Machine-learning estimates, not calculations

Crystal & Theory & Remark & Work of separation [J/m²] \\
\hline
AgMg(110) on FeSi-structured RhSi(001) & estimated r2SCAN+rVV10 & this method has passed no lab check, and failed one on pairs that react & 2.4 \\
R-3m Bi4Se3(0001) on P63mc CdSe(0001)A & estimated r2SCAN+rVV10 & this method failed a lab check: work of separation & 0.36 \\
tetragonal Hf$_{3}$Si$_{2}$(100) grown on hexagonal Mg(10$\bar{1}$0) & estimated r2SCAN+rVV10 & - & 2.13 \\
cubic CoAl(100) grown on rhombohedral Ni$_{3}$Se$_{2}$(10$\bar{1}$1) & estimated r2SCAN+rVV10 & - & 3.16 \\
Cu(001) on GeO$_{2}$(110) (rutile type) & estimated r2SCAN+rVV10 & this method failed a lab check: a work of adhesion's change between two substrates & 1.48 \\
tetragonal Nb$_{4}$O$_{5}$(100) grown on cubic Pd$_{3}$Sn(100) & estimated r2SCAN+rVV10 & - & 3.39 \\
marcasite-type NiSb$_{2}$(010) grown on orthorhombic Rb$_{2}$ZnCl$_{4}$(010) & estimated r2SCAN+rVV10 & this method failed a lab check: work of separation & 0.24 \\
L12 NbIr$_{3}$(100) grown on tetragonal Ba$_{2}$ZrO$_{4}$(001) & estimated r2SCAN+rVV10 & this method failed a lab check: work of separation & 1.43 \\
fcc Ag(100) grown on hexagonal Mg(10$\bar{1}$1) & estimated r2SCAN+rVV10 & - & 1.99 \\
tetragonal Ni$_{3}$P(101) grown on monoclinic Nb$_{2}$O$_{5}$(001) & estimated r2SCAN+rVV10 & this method failed a lab check: work of separation & 1.08 \\
hexagonal Tc(0001) grown on tetragonal Mo$_{5}$Si$_{3}$(101) & estimated r2SCAN+rVV10 & - & 5.04 \\
cubic CsPbCl$_{3}$(110) grown on double perovskite Ca$_{3}$WO$_{6}$(010) & estimated r2SCAN+rVV10 & - & 1.12 \\